Machine-learning estimates (not calculations)

Within ML-r²SCAN+rVV10 with HSE06 band edges, a cubic ScF3 (100)/trigonal MgAl2C2 (0001) stack, lattice match 2 is found to have a conduction band step from the substrate to the film of -0.39 eV.
Within ML-r2SCAN, VPd2In in P4/mmm is found to have a volume-normalised absorption cross-section of a small spherical particle in water over 400–700 nm of 14.3 μm²/μm³.
Zn2GaVO6 in R3 (temp. 300 K) was studied in ML-r2SCAN, where its median mean free path of heat-carrying phonons equals 14.8 nm.
Within ML-r2SCAN, AcPd in P63/mmc is found to have a single-crystal elastic constant C12 of 51 GPa.